Task: estimate the ML-DFT-r2SCAN result for Co3Ru (space group Pm-3m).
Answer: plasma energy in r2SCAN 6.34 eV

Task: estimate the ML-DFT-r2SCAN result for O-Ti2NbAl.
Answer: plasma frequency 2.74 eV

Task: estimate the ML-DFT-r2SCAN result for Nb2RhPd6 (space group Pmm2).
Answer: plasma frequency 3.45 eV

Q: What does ML-DFT-r2SCAN give for TiWCrMn (space group F-43m)?
A: The plasma frequency is 5.18 eV.

Q: What does ML-r²SCAN+rVV10 give for CsTh2I5 (space group P1)?
A: The plasma frequency is 1.19 eV.

Task: estimate the ML-DFT-r2SCAN result for Sr3Pd2Au (space group Pmn21).
Answer: plasma frequency 2.86 eV

Q: What does ML-DFT-r2SCAN give for Sc2TiZn3 (space group P4/mmm)?
A: The plasma frequency is 3.06 eV.

Q: What does ML-r²SCAN+rVV10 give for TaAlS (space group P-3m1)?
A: The plasma frequency is 2.61 eV.

Q: What does ML-DFT-r2SCAN give for YAgAu (space group I4mm)?
A: The plasma frequency is 4.70 eV.

Q: What does ML-DFT-r2SCAN give for Y3Ni2Ga4 (space group C2/m)?
A: The plasma frequency is 3.09 eV.

Q: What does ML-DFT-r2SCAN give for PdCu5Y6 (space group Cmmm)?
A: The plasma frequency is 4.53 eV.

Task: estimate the ML-DFT-r2SCAN result for Ti4GeSbN2 (space group P-6m2).
Answer: plasma frequency 4.63 eV

Task: estimate the ML-DFT-r2SCAN result for CaAl2 (space group Imma).
Answer: plasma frequency 3.19 eV

Task: estimate the ML-r²SCAN+rVV10 result for Mg3Sc4In9Te16 (space group Immm).
Answer: plasma frequency 1.93 eV

Task: estimate the ML-DFT-r2SCAN result for Fe6WCr5 (space group Cmmm).
Answer: plasma frequency 3.03 eV

Q: What does ML-DFT-r2SCAN give for SrYRh2Zn (space group Imm2)?
A: The plasma frequency is 3.85 eV.

Task: estimate the ML-r²SCAN, from the Fermi surface result for Ti2Ga6Fe5Co3Sn2 (space group Fddd).
Answer: mean plasma frequency 2.29 eV

Q: What does ML-DFT-r2SCAN give for Ba12Hf3Mg20Ir3 (space group Fm-3m)?
A: The plasma frequency is 1.58 eV.

Q: What does ML-DFT-r2SCAN give for SrRh6Sb4 (space group P-6m2)?
A: The plasma frequency is 2.95 eV.

Q: What does ML-r²SCAN+rVV10 give for ScCu2Te3 (space group C2/m)?
A: The plasma frequency is 2.43 eV.

Task: estimate the ML-r²SCAN+rVV10 result for Ba2CuAuAs2 (space group P-6m2).
Answer: plasma frequency 0.77 eV

Task: estimate the ML-r²SCAN, from the Fermi surface result for Sr2GaSn2 (space group C2/m).
Answer: mean plasma frequency 1.79 eV

Q: What does ML-r²SCAN+rVV10 give for Cs2Sb3Te6 (space group C2/m)?
A: The plasma frequency is 1.80 eV.

Q: What does ML-DFT-r2SCAN give for Ca2GaMg2In2 (space group R-3m)?
A: The plasma frequency is 3.67 eV.